Output of a DFT surrogate for materials that may not exist (not simulated directly)

Within ML-r2SCAN+rVV10 with HSE06 band edges, hexagonal MoS₂(0001)/tetragonal AlGaAs₂(100) [zincblende (110)] is found to have a VBO (film relative to the substrate) of -0.24 eV. Within ML-r2SCAN+rVV10 with HSE06 band edges, cubic CaO(100)/anti-Ruddlesden-Popper Na₄OI₂(001) is found to have a VBO (film relative to the substrate) of 0.04 eV. orthorhombic PdS₂(001)/cubic InP(110) was studied in ML-r2SCAN+rVV10 with HSE06 band edges, where its VBO (film relative to the substrate) equals 0.31 eV. Within ML-r2SCAN+rVV10 with HSE06 band edges, C2221 Y3TaO7(100) on R-3m KTbS2(10-14) (remark: 4f levels left out) is found to have a VBO (film relative to the substrate) of -1.40 eV. rhombohedral ZnGeO₃(0001)/TiO₂(110) [P4₂/mnm], coincidence cell 2 was studied in ML-r2SCAN+rVV10 with HSE06 band edges, where its VBO (film relative to the substrate) equals 0.96 eV. Within ML-r2SCAN+rVV10 with HSE06 band edges, rhombohedral RbLaO₂(101̄4)/cubic Li₂S(110) is found to have a VBO (film relative to the substrate) of -0.30 eV. Within ML-r2SCAN+rVV10 with HSE06 band edges, tetragonal Tb₂O₂Te(101)/tetragonal PdSe(110) (remark: 4f levels left out) is found to have a VBO (film relative to the substrate) of 0.67 eV. Within ML-r2SCAN+rVV10 with HSE06 band edges, tetragonal AgInSe₂(103)/cubic Ge(100) is found to have a VBO (film relative to the substrate) of -0.85 eV.